Estimated by a model fitted to DFT

the orthorhombic V3B4 (110)/tetragonal Bi2O2Te (103) interface was studied in estimated r²SCAN+rVV10 (remark: this method failed a lab check: work of separation), where its interfacial work of separation equals 1.9 J/m^2.
the orthorhombic NiB (010)/orthorhombic Co2Si (001) interface was studied in estimated r²SCAN+rVV10, where its interfacial work of separation equals 3.41 J/m^2.
Within estimated r²SCAN+rVV10, Im-3m W(110) on P4/mcc NbTe4(110) is found to have an interfacial work of separation of 2.19 J/m^2.
Within estimated r²SCAN+rVV10, the Cr (110)/CrB-structured TaB (101) interface (remark: this method has passed no lab check, and failed one on pairs that react) is found to have an interfacial work of separation of 3.9 J/m^2.
Within estimated r²SCAN+rVV10, the orthorhombic Ti6Ge5 (011)/tetragonal InGaP2 (112) [zincblende (110)] interface (remark: this method failed a lab check: work of separation) is found to have an interfacial work of separation of 2.22 J/m^2.
Pm-3m LaPd3(110) on P63/mmc V2AlC(10-10) was studied in estimated r²SCAN+rVV10, where its interfacial work of separation equals 2.86 J/m^2.
Within estimated r²SCAN+rVV10, Pnma PdSi(011) on C2/m NbSb2(20-1) is found to have an interfacial work of separation of 1.62 J/m^2.
Within estimated r²SCAN+rVV10, the cubic AlSb (100)/cubic NaCl (100) interface is found to have an interfacial work of separation of 0.28 J/m^2.
P-6m2 TaN(10-10) on Fm-3m Pb(110) was studied in estimated r²SCAN+rVV10, where its interfacial work of separation equals 0.95 J/m^2.
the orthorhombic BiCuS2 (001)/tetragonal Ba2CaWO6 (110) interface was studied in estimated r²SCAN+rVV10, where its interfacial work of separation equals 0.92 J/m^2.
I4/mmm Pt2Si(100) on Pnma LaInO3(100) was studied in estimated r²SCAN+rVV10 (remark: this method failed a lab check: work of separation), where its interfacial work of separation equals 1.65 J/m^2.
the Ba (110)/ZrO2 (−111) (baddeleyite type) interface was studied in estimated r²SCAN+rVV10 (remark: this method failed a lab check: a work of adhesion's change between two substrates), where its interfacial work of separation equals 0.97 J/m^2.
the orthorhombic BaPd (010)/cubic TiCoSb (110) interface was studied in estimated r²SCAN+rVV10 (remark: this method failed a lab check: work of separation), where its interfacial work of separation equals 1.26 J/m^2.
the tetragonal YSi2 (001)/cubic Co2MnAl (100) interface was studied in estimated r²SCAN+rVV10, where its interfacial work of separation equals 4.5 J/m^2.
Within estimated r²SCAN+rVV10, Fm-3m Ir(110) on Fm-3m Cu(110) is found to have an interfacial work of separation of 4.19 J/m^2.
Within estimated r²SCAN+rVV10, the cubic KH (100)/cubic GaP (110) interface is found to have an interfacial work of separation of 0.5 J/m^2.